# Output of a DFT surrogate for possibly hypothetical materials (not first-principles results)

We ran ML-r²SCAN on Ti2ZrAu4Sb4 (Cm) and found that its frequency of the uppermost LO branch as q → 0 is 235 cm-1. When Y2ZrO5 (Pnma) is calculated with ML-r²SCAN, the frequency of the uppermost LO branch as q → 0 is 707 cm-1. When Li4ZnP2 (Cc) is calculated with ML-r²SCAN+rVV10, the frequency of the uppermost LO branch as q → 0 is 479 cm-1. When Si4Te5Ru3Se3 (R-3) is calculated with ML-r²SCAN, the frequency of the uppermost LO branch as q → 0 is 450 cm-1. We ran ML-r²SCAN+rVV10 on CdBiSbTe2S2 (P-1) and found that its frequency of the uppermost LO branch as q → 0 is 293 cm-1. We ran ML-r²SCAN on BeAl2Ge2O8 (I41/acd) and found that its frequency of the uppermost LO branch as q → 0 is 990 cm-1. When Cs4Na2MgTeAs8 (P21/c) is calculated with ML-r²SCAN+rVV10, the frequency of the uppermost LO branch as q → 0 is 302 cm-1. We ran ML-r²SCAN on Al2InGa9P12 (P2/m) and found that its frequency of the uppermost LO branch as q → 0 is 441 cm-1. When Cs2LiAlPSe4S (P-1) is calculated with ML-r²SCAN+rVV10, the frequency of the uppermost LO branch as q → 0 is 534 cm-1. We ran ML-r²SCAN on Zn2Si2AsSb3 (Pc) and found that its frequency of the uppermost LO branch as q → 0 is 381 cm-1. We ran ML-r²SCAN+rVV10 on K4ZrS4 (P42/nmc) and found that its frequency of the uppermost LO branch as q → 0 is 409 cm-1. We ran ML-r²SCAN on BaMgFe2H2O4 (P21) and found that its frequency of the uppermost LO branch as q → 0 is 1967 cm-1. When Fr2CrF5 (P4/mmm) is calculated with ML-r²SCAN+U, the frequency of the uppermost LO branch as q → 0 is 589 cm-1. When CoCrF6 (P-1) is calculated with ML-r²SCAN+U, the frequency of the uppermost LO branch as q → 0 is 661 cm-1. When Rb4Re2O9 (P1) is calculated with ML-r²SCAN, the frequency of the uppermost LO branch as q → 0 is 968 cm-1. We ran ML-r²SCAN on SrCa3Ge2 (Pmc21) and found that its frequency of the uppermost LO branch as q → 0 is 222 cm-1.